# Estimates from a network trained on simulations

Crystal, Space group, Functional, Cohesive energy [eV/atom]
CaCo2Zn4, No. 166, ML-DFT-r2SCAN, 2.6
Tc2Au7N7, No. 225, ML-DFT-r2SCAN, 3.9
ZnSn(BO3)2, R-3, ML-DFT-r2SCAN, 5.6
NaBiS2, No. 148, ML-r²SCAN+rVV10, 3.3
Ca4MgZr12Cd, No. 8, ML-DFT-r2SCAN, 4.3
Pd8Au2Ga, No. 12, ML-DFT-r2SCAN, 4.1
K3In3(PO4)4, No. 15, ML-DFT-r2SCAN, 5.0
Rb3MgGa6Ni10P2, I4/mmm, ML-DFT-r2SCAN, 3.7
Ba2La6Cd2Ag3Au4, Pmma, ML-DFT-r2SCAN, 3.6
NbV5Mn6, No. 65, ML-DFT-r2SCAN, 4.3
HfZn3Ge2W3O18, No. 2, ML-DFT-r2SCAN, 5.7
Rb3TaNb2O9, No. 221, ML-r²SCAN+rVV10, 6.2
Sc3Ag2Au9, Immm, ML-DFT-r2SCAN, 3.9
Re34AlO2, No. 166, ML-DFT-r2SCAN, 7.4
CsLi2CaCl5, No. 71, ML-r²SCAN+rVV10, 3.8
Ca2LaAg4, Immm, ML-DFT-r2SCAN, 3.1
Sc2RuInC, No. 123, ML-DFT-r2SCAN, 5.5
Hf13TlSn3S24O2, Pmma, ML-DFT-r2SCAN, 5.7
BaSrPtIn, No. 160, ML-r²SCAN+rVV10, 3.9
Sr3MoN4, No. 31, ML-DFT-r2SCAN, 4.8
CsCoS2, No. 164, ML-DFT-r2SCAN, 3.6
Ba2V2O4(SeO3)3, No. 62, ML-DFT-r2SCAN, 4.9
Na3Sr3AlP4, No. 186, ML-r²SCAN+rVV10, 3.5
CsDyHgTe3, No. 63, ML-r²SCAN+rVV10, 3.4
Ba2BiIrO6, No. 2, ML-DFT-r2SCAN, 5.0
CrS3, P21/c, ML-r²SCAN+rVV10, 3.8
Sc5In2Bi2, No. 64, ML-DFT-r2SCAN, 3.9
BiCu(PO4)2, No. 11, ML-DFT-r2SCAN, 4.7
CoCrSe4, No. 14, ML-DFT-r2SCAN, 3.5
Sc6Pd2O, No. 14, ML-DFT-r2SCAN, 5.1
Co3Ge2, Pnma, ML-DFT-r2SCAN, 4.4
La3AsS2, P-3m1, ML-r²SCAN+rVV10, 5.9